Estimates from a network trained on simulations (not first-principles results).

[ML-r2SCAN+rVV10 shifted to the HSE06 gap] Na3Ba2PaTe6 (P1): direct absorption at 589 nm = 1 per μm
[ML-r2SCAN+U shifted to the HSE06 gap] AgO8Se2Te (C2/m, monoclinic): direct absorption at 589 nm = 1 per μm
[ML-r2SCAN shifted to the HSE06 gap+SOC] La2O5Po2Zr2 (I4/mmm, tetragonal): direct absorption at 589 nm = 4 per μm
[ML-r2SCAN shifted to the HSE06 gap] F4HgRb (C2/c, monoclinic): direct absorption at 589 nm = 0 per μm